{"compound": "CdZr", "space_group": "Cmcm", "method": "ML-r2SCAN meta-GGA", "predicted VBM–CBM gap [eV]": 0.00}
{"compound": "WZr₈Hf₇O₃₂", "space_group": "I-42m", "method": "ML-HSE06 hybrid DFT", "predicted VBM–CBM gap [eV]": 2.81}
{"compound": "ZnSrO₂", "space_group": "P4₂/mmc", "method": "ML-r2SCAN+U", "modulus of rigidity (G) [GPa]": 44.4}
{"compound": "Lu₄Li₄Rb₂O₉", "space_group": "C2/m", "method": "ML-HSE06 hybrid DFT", "remark": "without LO-TO splitting", "highest Γ-point phonon frequency [cm⁻¹]": 686}
{"compound": "LuF₃", "space_group": "Pm-3m", "method": "ML-r2SCAN meta-GGA", "hole effective mass m_p* [m₀]": 2.88}
{"compound": "V₂AgF₁₂", "space_group": "P-1", "method": "ML-r2SCAN+rVV10", "remark": "without LO-TO splitting", "highest Γ-point phonon frequency [cm⁻¹]": 774}
{"compound": "monolayer h-BN on HfN(100)", "method": "ML-r2SCAN+rVV10", "energy per unit area to separate the interface into unrelaxed slabs [J/m²]": 0.54}
{"compound": "(170)-oriented Mg₂BaSi₂O₇ surface", "space_group": "Cmcm", "method": "ML-r2SCAN meta-GGA", "surface energy γ [J/m²]": 1.04}
{"compound": "NaTe₂", "space_group": "I4/mmm", "method": "ML-r2SCAN+rVV10", "ΔH_f [eV/atom]": -0.47}
{"compound": "Pd₉Mg₂Zr", "space_group": "P4/mmm", "method": "ML-r2SCAN meta-GGA", "Drude plasma frequency [eV]": 4.19}
{"compound": "Ti5Rh4Ge10", "space_group": "Pnnn", "method": "ML-DFT (PBEsol)", "electron-phonon resistivity at 300 K [μΩ cm]": 128}
{"compound": "CdZn₃Rb₈K₈P₈", "space_group": "I-4m2", "method": "ML-r2SCAN+rVV10", "ΔH_f [eV/atom]": -0.46}